Compound & Functional & Remark & Result \\
\hline
Si$_{0.52}$Sc$_{0.42}$Ti$_{0.06}$O$_{1.56}$N$_{0.15}$ glass & ML-hybrid DFT (HSE06) & a learned potential made the glass & estimated band gap E$_g$ including band-tail states 4.23 eV \\
CuZn(110)/monolayer PtSe$_2$ contact & ML-r²SCAN+rVV10 & - & unrelaxed work of separation W$_{sep}$ 0.92 J m-2 \\